Neural-network predictions for possibly hypothetical materials

ML-r2SCAN+rVV10 predicts that amorphous Y22.6Si7.3Ti5Mg3.4O61.8 (remark: a learned potential made the glass) has a Young's modulus of 109 GPa.
ML-r2SCAN+rVV10 gives amorphous Si32.8B3.2O51.2N12.8 (remark: a learned potential made the glass) a Young's modulus of 89 GPa.
ML-r2SCAN+rVV10 predicts that amorphous IGTO (In:Sn:Ga = 87:9:4) (remark: a learned potential made the glass) has a Young's modulus of 111 GPa.
ML-r2SCAN+rVV10 gives amorphous Si78Al22 oxynitride with 74% N (remark: a learned potential made the glass) a Young's modulus of 214 GPa.
ML-r2SCAN+rVV10 gives amorphous germanium-tellurium-selenium (33 at.% Ge, 43 at.% Te and 24 at.% Se) (remark: a learned potential made the glass) a Young's modulus of 20.2 GPa.
ML-DFT-r2SCAN gives amorphous tungsten-molybdenum (58 at.% W and 42 at.% Mo) (remark: a learned potential made the glass; the modulus is about 15% above a fully relaxed glass's) a Young's modulus of 206 GPa.
ML-r2SCAN+rVV10 predicts that amorphous Y18.7Al9.9Si9.5O61.9 (remark: a learned potential made the glass) has a Young's modulus of 107 GPa.
ML-DFT-r2SCAN predicts that amorphous Co81P9Ta10 (remark: a learned potential made the glass; the modulus is about 15% above a fully relaxed glass's) has a Young's modulus of 166 GPa.
ML-r2SCAN+rVV10 predicts that amorphous Si27.9B9.3O49N13.8 (remark: a learned potential made the glass) has a Young's modulus of 81 GPa.
ML-DFT-r2SCAN gives amorphous Fe80In14Ti6 (remark: a learned potential made the glass; the modulus is about 15% above a fully relaxed glass's) a Young's modulus of 113 GPa.
ML-r2SCAN+rVV10 predicts that amorphous Al30Si9Ge3.9O30.3N26.9 (remark: a learned potential made the glass) has a Young's modulus of 184 GPa.
ML-r2SCAN+rVV10 gives amorphous Bi34.5Zr11.5O12.4N41.6 (remark: a learned potential made the glass) a Young's modulus of 54 GPa.
ML-r2SCAN+rVV10 gives amorphous Zn20.3Ge13.9Nb3.6Ga2O60.2 (remark: a learned potential made the glass) a Young's modulus of 82 GPa.
ML-r2SCAN+rVV10 gives amorphous tin-strontium-sulfur (7 at.% Sn, 1 at.% Sr and 92 at.% S) (remark: a learned potential made the glass) a Young's modulus of 11.5 GPa.
ML-r2SCAN+rVV10 predicts that amorphous bismuth-silver-silicon-sulfur (60 at.% Bi, 8 at.% Ag, 12 at.% Si and 20 at.% S) (remark: a learned potential made the glass) has a Young's modulus of 29.9 GPa.
ML-r2SCAN+rVV10 predicts that amorphous In32.2Sn5.5Ba1.6O60.8 (remark: a learned potential made the glass) has a Young's modulus of 106 GPa.